Machine-learning estimates, not calculations

{"formula": "LiPb(10-11)/AgYTe₂(100) junction", "xc": "ML-predicted r2SCAN+rVV10", "remark": "this method failed a lab check: work of separation", "work of separation [J/m²]": 0.56}
{"formula": "R3m CsGeI3(11-20) on R-3m TlBiS2(10-14)", "xc": "ML-predicted r2SCAN+rVV10", "work of separation [J/m²]": 0.23}
{"formula": "WSi₂(110)/YRh₂(111) junction", "xc": "ML-predicted r2SCAN+rVV10", "work of separation [J/m²]": 3.62}
{"formula": "TiH₂(112)/OsAl₂(001) junction", "xc": "ML-predicted r2SCAN+rVV10", "remark": "this method failed a lab check: work of separation", "work of separation [J/m²]": 2.3}
{"formula": "PbBr₂(101)/InSb(110) junction", "xc": "ML-predicted r2SCAN+rVV10", "work of separation [J/m²]": 0.46}
{"formula": "Fd-3m LaPt2(111) on P4/mbm Hf3Si2(110)", "xc": "ML-predicted r2SCAN+rVV10", "work of separation [J/m²]": 3.58}
{"formula": "KMgF₃(100)/SrP(10-10) junction", "xc": "ML-predicted r2SCAN+rVV10", "work of separation [J/m²]": 0.82}
{"formula": "LaMg₃(111)/Sr₃P₂O₈(0001) junction", "xc": "ML-predicted r2SCAN+rVV10", "remark": "this method failed a lab check: work of separation", "work of separation [J/m²]": 1.03}
{"formula": "Pt(100)/Co₂FeAl(100) junction", "xc": "ML-predicted r2SCAN+rVV10", "work of separation [J/m²]": 5.96}
{"formula": "SrTl(110)/CuGaSe₂(103) junction", "xc": "ML-predicted r2SCAN+rVV10", "remark": "this method failed a lab check: work of separation", "work of separation [J/m²]": 1.36}
{"formula": "CuAl(001)/NiB(110) junction", "xc": "ML-predicted r2SCAN+rVV10", "work of separation [J/m²]": 3.31}
{"formula": "MgSb₂O₆(100)/CsPbF₃(100) junction", "xc": "ML-predicted r2SCAN+rVV10", "work of separation [J/m²]": 0.62}